Machine-learning estimates, not calculations

Q: What does estimated r2SCAN+rVV10 give for orthorhombic KAuO2(010) grown on trigonal BaZnO2(01-12)?
A: The work of separation per unit area is 0.45 J m⁻².

Task: estimate the estimated r2SCAN+rVV10 result for WC-type ZrTe(10-10) grown on rhombohedral AgScO2(0001) (remark: this method failed a lab check: work of separation).
Answer: work of separation per unit area 1.08 J m⁻²

Q: What does estimated r2SCAN+rVV10 give for hexagonal Nd(0001) grown on orthorhombic V3B4(110)?
A: The work of separation per unit area is 3.36 J m⁻².

Task: estimate the estimated r2SCAN+rVV10 result for rhombohedral Sr2NBr(10-14) grown on rhombohedral perovskite CsGeI3(11-20).
Answer: work of separation per unit area 0.27 J m⁻²

Q: What does estimated r2SCAN+rVV10 give for rhombohedral B(10-11) grown on rhombohedral GeSb2Te4(0001)?
A: The work of separation per unit area is 1.84 J m⁻².

Task: estimate the estimated r2SCAN+rVV10 result for rhombohedral MoB2(01-12) grown on CuAu-type NbIr(110).
Answer: work of separation per unit area 4.72 J m⁻²

Q: What does estimated r2SCAN+rVV10 give for cubic Mo3Ge(100) grown on cubic ZrC(100)?
A: The work of separation per unit area is 3.89 J m⁻².

Q: What does estimated r2SCAN+rVV10 give for F-43m GaSb(100) on Ima2 Ba2In2O5(100)?
A: The work of separation per unit area is 2.95 J m⁻².

Q: What does estimated r2SCAN+rVV10 give for a Ti(0001)/In2O3(01−12) (corundum type) stack (remark: this method failed a lab check: a work of adhesion's change between two substrates)?
A: The interface separation energy is 4.98 J m⁻².

Task: estimate the estimated r2SCAN+rVV10 result for quartz-type AlAsO4(0001) grown on trigonal BaMg2Sb2(0001).
Answer: work of separation per unit area 1.61 J m⁻²

Task: estimate the estimated r2SCAN+rVV10 result for TiAl3-type NbGa3(101) grown on orthorhombic KCuO2(010) (remark: this method failed a lab check: work of separation).
Answer: work of separation per unit area 0.36 J m⁻²

Task: estimate the estimated r2SCAN+rVV10 result for cubic CoSi2(110) grown on β-Ta2N(0001).
Answer: work of separation per unit area 5.13 J m⁻²